Estimated by a model fitted to DFT

When the hexagonal Mg(10-10)/rhombohedral MoB<sub>2</sub>(10-14) interface is calculated with ML-r2SCAN+rVV10, the work of separation is 2.45 J/m². We ran ML-r2SCAN+rVV10 on Ca(111)/TiSi<sub>2</sub>(111) (C49 structure) (remark: this method has passed no lab check, and failed one on pairs that react) and found that its work of separation is 2.25 J/m². We ran ML-r2SCAN+rVV10 on Pnnm PtGe2(101) on P63/mmc Ti3Al(10-10) and found that its work of separation is 3.55 J/m². When Pm-3m Ti3AlC(100) on Fm-3m ScS(100) is calculated with ML-r2SCAN+rVV10, the work of separation is 1.88 J/m². When Cr(110) on Mo5Si3(101) (W5Si3 structure) is calculated with ML-r2SCAN+rVV10 (remark: this method has passed no lab check, and failed one on pairs that react), the work of separation is 4.08 J/m². When the γ-Ni(111)/tetragonal AgInS<sub>2</sub>(110) interface is calculated with ML-r2SCAN+rVV10 (remark: this method failed a lab check: work of separation), the work of separation is 1.87 J/m². We ran ML-r2SCAN+rVV10 on the tetragonal Zr<sub>3</sub>Te(100)/hexagonal Dy(10-10) interface and found that its work of separation is 2.37 J/m². When the anti-ThCr2Si2-type La<sub>2</sub>BiO<sub>2</sub>(101)/trigonal Sb<sub>2</sub>Te(0001) interface is calculated with ML-r2SCAN+rVV10, the work of separation is 0.83 J/m². We ran ML-r2SCAN+rVV10 on P6/mmm ZrB2(0001) on Fm-3m AcH2(111) and found that its work of separation is 2.78 J/m². We ran ML-r2SCAN+rVV10 on the cubic SrTl(100)/face-centered cubic Au(111) interface and found that its work of separation is 2.25 J/m². When the tetragonal CoPt(100)/M-GdNbO<sub>4</sub>(010) interface is calculated with ML-r2SCAN+rVV10 (remark: this method failed a lab check: work of separation), the work of separation is 1.38 J/m². We ran ML-r2SCAN+rVV10 on the hexagonal Zn(0001)/cubic NaBr(100) interface (remark: this method failed a lab check: work of separation) and found that its work of separation is 0.36 J/m². We ran ML-r2SCAN+rVV10 on the rhombohedral Bi(0001)/monoclinic CaGa<sub>4</sub>O<sub>7</sub>(20-1) interface (remark: this method failed a lab check: work of separation) and found that its work of separation is 0.52 J/m². When the cubic TbHg(111)/cubic CdTe(110) interface is calculated with ML-r2SCAN+rVV10 (remark: this method failed a lab check: work of separation), the work of separation is 1.7 J/m². When the C11b TaNi<sub>2</sub>(110)/B1 NdTe(100) interface is calculated with ML-r2SCAN+rVV10, the work of separation is 2.1 J/m². When Fm-3m Ca(100) on I4/mmm TaNi2(110) is calculated with ML-r2SCAN+rVV10, the work of separation is 2.38 J/m². When the L12 ScRh<sub>3</sub>(100)/cubic PbSe(100) interface is calculated with ML-r2SCAN+rVV10 (remark: this method failed a lab check: work of separation), the work of separation is 2.34 J/m². When the L12 ScRh<sub>3</sub>(111)/rhombohedral MoS<sub>2</sub>(0001) interface is calculated with ML-r2SCAN+rVV10 (remark: this method failed a lab check: work of separation), the work of separation is 1.95 J/m². When the hexagonal WC(11-20)/cubic ZrIr<sub>3</sub>(110) interface is calculated with ML-r2SCAN+rVV10, the work of separation is 5.37 J/m². When the tetragonal Ni<sub>2</sub>B(211)/cubic Laves phase MgCu<sub>2</sub>(110) interface is calculated with ML-r2SCAN+rVV10, the work of separation is 3.45 J/m². When Immm RbO(013) on P-3m1 SrMg2Sb2(0001) is calculated with ML-r2SCAN+rVV10, the work of separation is 0.39 J/m². When the brownmillerite Ca<sub>2</sub>Al<sub>2</sub>O<sub>5</sub>(010)/hexagonal AlN(10-10) interface is calculated with ML-r2SCAN+rVV10, the work of separation is 2.8 J/m². We ran ML-r2SCAN+rVV10 on the bct In(001)/tetragonal VNi<sub>3</sub>(001) interface and found that its work of separation is 2.72 J/m². We ran ML-r2SCAN+rVV10 on the hexagonal Nb<sub>3</sub>Se<sub>4</sub>(10-10)/cubic HfRu(110) interface and found that its work of separation is 1.98 J/m².